Surrogate-model predictions

When amorphous As29Ga9Te62 is calculated with ML-HSE06 (remark: a learned potential made the glass), the predicted E_g (without band tails) is 1.32 eV. When the (211) surface of Hf2AsGe2 (P4/mbm) is calculated with ML-r2SCAN, the ΔE_NH3* (r2SCAN) is -1.41 eV. We ran ML-r2SCAN+rVV10 on amorphous Ag45Hf40Nb10W5 oxide (remark: a learned potential made the glass) and found that its density (d) is 8.37 g cm⁻³. When a (0001)-oriented Rb2BaMo2O8 surface (R-3m) is calculated with ML-r2SCAN+rVV10, the VBM depth below vacuum is 5.53 eV. We ran ML-r2SCAN+rVV10 with HSE06 band edges on R-3m MgB9N(0001) on Immm CsO(011) and found that its band offset VBM(MgB9N) − VBM(CsO) is -0.77 eV. When the TixGe1−xO2 (x = 0.7)/ML MoTe2 interface is calculated with ML-r2SCAN with hybrid band edges (remark: a learned potential made the glass; this method failed a lab check), the conduction band offset (Ti0.7Ge0.3O2 relative to MoTe2) is 0.20 eV. When Ga2SiO3 (P21) is calculated with ML-r2SCAN, the bulk modulus B is 33.6 GPa. When Ca(111) on pseudobrookite-structured Ta3N5(110) is calculated with ML-r2SCAN+rVV10 with HSE06 band edges, the electron injection barrier is 0.15 eV. When Cs2Na2Sb2Se5 (P-1) is calculated with ML-r2SCAN+rVV10, the CBM effective mass is 1.01 mₑ. We ran ML-r2SCAN+rVV10 with HSE06 band edges on cubic HfRu(110) deposited on cubic GeTe(111) (remark: this method failed a lab check) and found that its electron injection barrier is 0.19 eV. We ran ML-r2SCAN on a learned potential's paths on migration of the Bi vacancy in KBa3BiTe2 (Cc) (ion charge: 1, path: the easiest) and found that its activation energy for migration is 1.71 eV. We ran ML-r2SCAN on V3Sn on CdTe(001) and found that its energy per unit interface area is 0.91 J/m2. When the cubic HfO2(110)/orthorhombic Ca2SnO4(010) heterojunction is calculated with ML-r2SCAN+rVV10 with HSE06 band edges, the band offset VBM(HfO2) − VBM(Ca2SnO4) is 0.28 eV. When the crystalline Ta3HfC4–HfO2 interface is calculated with ML-r2SCAN (remark: a learned potential made the glass), the unrelaxed W_ad is 2.02 J/m2. When SrH(OH) (P1) is calculated with ML-r2SCAN, the m_h* is 1.90 mₑ. We ran ML-r2SCAN and r2SCAN+rVV10 on Li(HSbO3)2·4H2O (C2/c) and found that its static ε_r is 6.36.